{"compound": "barium in hexagonal close-packed cobalt at 550 K", "method": "ML-r2SCAN", "free energy of solute segregation to grain boundaries [eV]": -2.07}
{"compound": "AlMnNb", "space_group": "I4/mmm, No. 139", "method": "ML-PBEsol", "K0 [GPa]": 178}
{"compound": "Mn13Si2", "space_group": "Cmmm", "method": "ML-r2SCAN", "resistivity ρ at 300 K [uOhm cm]": 64}
{"compound": "V2SnSe4", "space_group": "P-3m1, No. 164", "method": "ML-r2SCAN", "K0 [GPa]": 38.3}
{"compound": "amorphous Ti0.6S0.2Ni0.16As0.04", "method": "ML-r²SCAN with HSE06's shift", "remark": "a learned potential made the glass; this method failed a lab check", "predicted band gap energy by the Tauc method [eV]": 3.06}
{"compound": "CeIrSn", "space_group": "P-62m", "system": "Ce migration by the vacancy mechanism, path: the easiest", "method": "ML-r²SCAN on a learned potential's paths", "diffusion energy barrier [eV]": 2.19}
{"compound": "S-terminated 211 MAX-structured Ti2SC(0001)/Ir(001) interface", "method": "ML-r²SCAN+rVV10", "remark": "this method failed a lab check", "work of separation (WoS) [J m⁻²]": 2.76}
{"compound": "ScKFr2Cl6", "space_group": "Fm-3m, No. 225", "system": "(110) surface plane", "method": "ML-r²SCAN+rVV10", "E_surf [J m⁻²]": 0.30}
{"compound": "TiS2", "space_group": "Fdd2", "system": "S on Ti's site, in the growth that favours it most", "method": "ML-r²SCAN+rVV10 with HSE06 band edges", "remark": "further charges may be stable", "formation energy with the Fermi level at midgap [eV]": 1.91}
{"compound": "a-Ti0.7Mg0.3O1.7 gate dielectric on GaSb", "method": "ML-r²SCAN with hybrid band edges", "remark": "a learned potential made the glass; this method failed a lab check", "conduction-edge offset (Ti0.7Mg0.3O1.7 relative to GaSb) [eV]": 1.09}
{"compound": "Sc2ZrAu3", "space_group": "P2/m", "system": "(001) surface", "method": "ML-RPBE", "E_ads(N) from RPBE [eV]": -1.19}
{"compound": "Ni2SrBaO6", "space_group": "P-6m2, No. 187", "method": "ML-r²SCAN+U", "K0 [GPa]": 97}
{"compound": "VO(PO4)", "space_group": "P42/mbc", "method": "ML-HSE06", "predicted bandgap energy [eV]": 3.16}
{"compound": "CrAgSrSe3", "space_group": "P2_1/m, No. 11", "method": "ML-HSE06, on the structure from r²SCAN+rVV10", "HSE06 electronic dielectric constant": 8.3}
{"compound": "CuZn(110) on YOF(0001) (rhombohedral oxyfluoride structure)", "method": "ML-r²SCAN+rVV10", "remark": "this method failed a lab check", "work of separation (WoS) [J m⁻²]": 0.38}
{"compound": "NbRh3MgV", "space_group": "Amm2, No. 38", "method": "ML-r2SCAN", "elastic shear modulus [GPa]": 74}